Crystal & Space group & Method & Remark & Estimated band gap [eV] \\
\hline
Pd6MgIn & P4/mmm & ML-r²SCAN & - & 0.00 \\
NaTbGeO4 & Pnma & ML-r²SCAN & 4f levels left out & 4.41 \\
MgGe5PbO13 & P-1 & ML-r²SCAN & - & 1.65 \\
CaCO3 & P21/c & ML-r²SCAN & - & 5.81 \\
YSc4Zn3Fe12Rh4 & Cm & ML-r²SCAN & - & 0.00 \\
CsRb$_2$AgCl$_4$ & P$\bar{1}$ & ML-r²SCAN & - & 3.65 \\
Cd$_2$ZnI$_6$ & Cm & ML-r²SCAN & - & 2.84 \\
Hf$_4$Ti$_4$NbPt$_3$ & I4/mmm & ML-r²SCAN & - & 0.00 \\